Estimated by a model fitted to DFT

Calculations on a S atom occupying an O site paired with a Co interstitial in cubic Y2O3 (Ia-3) with ML-estimated HSE06 (remark: shallow levels aren't counted) yield a position of the +2/+1 level above the VBM of 2.41 eV.

With surrogate HSE06, we obtain for an extra F atom between lattice sites and a single Be atom replacing Si on neighbouring sites in 3C-SiC (remark: shallow levels aren't counted) a transition level above valence band (+1/0) of 0.25 eV.

Calculations on Nb on the Hf sublattice and the B-on-Hf substitution side by side in polar orthorhombic HfO2 with estimated HSE06 (remark: shallow levels aren't counted) yield a -3/-4 charge-state transition energy above the VBM of 5.62 eV.

Calculations on W(i) with charge 0 in silicon with surrogate HSE06 yield a kinetic barrier to long-range diffusion of 2.09 eV.

With ML-estimated r2SCAN, we obtain for C migration by the vacancy mechanism in ZrO2 (P42/nmc) (tetragonal, on O's site, paired with a vacancy of O, charge +2) a migration barrier of 1.37 eV.

With ML-r2SCAN, we obtain for Sr atom at an interstitial site with charge +2 in θ-Al2O3 a migration barrier of 1.1 eV.

Calculations on the interstitial Fe atom [+3] in SiO2 (α-quartz) with surrogate r2SCAN yield a migration barrier of 0.25 eV.

With ML-predicted HSE06, we obtain for the As-on-O substitution and a single Al atom replacing Ti on neighbouring sites in tetragonal SrTiO3 a binding energy (positive if they attract) (Al_Ti(-1) + As_O(+5) → Al_Ti–As_O(+4)) of 1.21 eV.

Calculations on the +3 state of W interstitial in Ga2O3 (β-phase) with ML-estimated HSE06 yield an energy barrier for diffusion (excluding formation) of 1.57 eV.

With surrogate HSE06, we obtain for a K interstitial beside substitutional Se on the N sublattice in wurtzite GaN a binding energy of the +2 complex of -0.41 eV.

Calculations on vacancy-assisted Y on Ti sites (with V_Ti) in charge state -5 in rutile TiO2 with ML-estimated HSE06 yield a long-range migration barrier of 2.02 eV.

Calculations on Y on B's site next to interstitial Fe in bulk hexagonal BN with ML-predicted HSE06 (remark: shallow levels aren't counted) yield a position of the 0/-1 level above the VBM of 5.08 eV.